- amorphous Ta95Si5 oxide: ML-r²SCAN (remark: a learned potential made the glass) static dielectric constant 17.9